Estimates for ideal, clean interfaces

## Mo2B (001) [I4/mcm] deposited on PaIr3 (100) [Pm-3m]
ML-predicted r2SCAN+rVV10 results
work of separation: 6.3 J/m²

## Pt (111) [Fm-3m] deposited on Ru5Si3 (100) [Pbam]
ML-predicted r2SCAN+rVV10 results
work of separation: 4.37 J/m²

## Zr (10-11) [P63/mmc] deposited on SiTe2 (0001) [P-3m1]
ML-predicted r2SCAN+rVV10 results
work of separation: 2.98 J/m²

## TmTl (110) [Pm-3m] deposited on LaRh2 (111) [Fd-3m]
ML-predicted r2SCAN+rVV10 results
work of separation: 2.38 J/m²

## Co (0001) coating on MoSi2 (110)
ML-predicted r2SCAN+rVV10 results
remark: this method has passed no lab check, and failed one on pairs that react
work of separation: 4.08 J/m²

## Ga (010) coating on Li-ended LiAlO2 (101)
ML-predicted r2SCAN+rVV10 results
remark: this method failed a lab check: a work of adhesion's change between two substrates
work of separation: 0.64 J/m²

## AuZn (111) [Pm-3m] deposited on TiRe (100) [Pm-3m]
ML-predicted r2SCAN+rVV10 results
work of separation: 3.54 J/m²

## C2/m Nb6C5(110) on Fm-3m AcH2(111)
ML-predicted r2SCAN+rVV10 results
work of separation: 2.23 J/m²

## Li (110) [Im-3m] deposited on Ta5Si3 (101) [I4/mcm]
ML-predicted r2SCAN+rVV10 results
work of separation: 2.17 J/m²

## R-3m RbLuO2(10-14) on Cmcm NaAlF4(010)
ML-predicted r2SCAN+rVV10 results
work of separation: 0.55 J/m²

## P4/mmm FePd(001) on C2/c Bi2Se3O10(110)
ML-predicted r2SCAN+rVV10 results
remark: this method failed a lab check: work of separation
work of separation: 3.04 J/m²

## ZrIr3 (100) [Pm-3m] deposited on YCu5 (10-10) [P6/mmm]
ML-predicted r2SCAN+rVV10 results
work of separation: 4.59 J/m²

## V3B2 (201) [P4/mbm] deposited on Ca (100) [Fm-3m]
ML-predicted r2SCAN+rVV10 results
work of separation: 2.06 J/m²

## Ag (110) [Fm-3m] deposited on HfRu (100) [Pm-3m]
ML-predicted r2SCAN+rVV10 results
work of separation: 3.06 J/m²

## W5Si3 (100) [I4/mcm] deposited on InBi (001) [P4/nmm]
ML-predicted r2SCAN+rVV10 results
work of separation: 1.61 J/m²

## Ni2Si (001) [Pnma] deposited on MnPt (110) [P4/mmm]
ML-predicted r2SCAN+rVV10 results
work of separation: 3.75 J/m²

## PtSi (011) [Pnma] deposited on CaO (100) [Fm-3m]
ML-predicted r2SCAN+rVV10 results
remark: this method failed a lab check: work of separation
work of separation: 1.53 J/m²

## I4/mmm WSi2(101) on Pm-3m LaPd3(110)
ML-predicted r2SCAN+rVV10 results
work of separation: 3.5 J/m²

## Pb(001) on VC(001) (rock salt structure)
ML-predicted r2SCAN+rVV10 results
remark: this method has passed no lab check, and failed one on pairs that react
work of separation: 0.87 J/m²

## MgTe2 (110) [Pa-3] deposited on ScAlO3 (100) [Pnma]
ML-predicted r2SCAN+rVV10 results
work of separation: 1.17 J/m²

## MoSi2 (110) [I4/mmm] deposited on RuO2 (100) [P42/mnm]
ML-predicted r2SCAN+rVV10 results
work of separation: 2.88 J/m²

## CuAu (110) [P4/mmm] deposited on ZrPtGe (001) [Pnma]
ML-predicted r2SCAN+rVV10 results
work of separation: 3.13 J/m²

## NiGe (101) [Pnma] deposited on RbSmSe2 (10-14) [R-3m]
ML-predicted r2SCAN+rVV10 results
remark: this method failed a lab check: work of separation
work of separation: 0.96 J/m²

## SrMg (100) [Pm-3m] deposited on CdS (10-10) [P63mc]
ML-predicted r2SCAN+rVV10 results
remark: this method failed a lab check: work of separation
work of separation: 1.72 J/m²